Estimates, from a fitted model

For each compound: ML-estimated band gap [eV]; ML-estimated volume per atom V₀ [Å³]
Cd<sub>2.78</sub>In<sub>0.22</sub>As<sub>2</sub> 0.37 25.1
LiZnInTe<sub>3</sub> 1.85 30.7
MgTe4Hg3 0.42 33.3
Yb<sub>0.98</sub>Tm<sub>0.02</sub>O (space group Fm-3m, #225) 0.24 14.42
Al<sub>0.1</sub>Ga<sub>1.9</sub>O<sub>3</sub> 5.06 10.43
Cs<sub>2</sub>ZnO<sub>2</sub> 3.82 23.0
Cs3Sm(VO4)2 3.62 19.35
In<sub>0.27</sub>Ga<sub>0.73</sub>As 1.07 23.9
Ga0.796In0.204As0.26Sb0.74 0.55 27.9
GeAsS3 2.42 23.9
ZnB2S4 3.56 15.87
Ge<sub>0.1</sub>Pb<sub>0.9</sub>Se<sub>0.85</sub>S<sub>0.15</sub> 0.30 28.0
MgFeSeN 0.93 16.45
Li3Ca2TaO6 5.00 11.02
RbInTe2 (space group C2/c) 2.01 38.9
KGaS<sub>2</sub> (space group Pna2<sub>1</sub>, #33) 3.68 25.0
Na0.6Ag2.4SeH 1.41 17.38
Zn<sub>5</sub>Ga<sub>2</sub>S<sub>8</sub> 3.32 20.2
FeBrO 2.30 18.41
Al2SiAg11P3S18 2.57 20.9
Cl<sub>6</sub>Pb<sub>4</sub>Se 2.89 27.1
AgZn<sub>2</sub>AlSe<sub>4</sub> 2.37 23.3
La0.6Sc0.4RhO3 (space group Pnma) 1.44 11.69
Gd<sub>3</sub>Mn<sub>2</sub>Cr<sub>3</sub>O<sub>13</sub> 1.46 11.61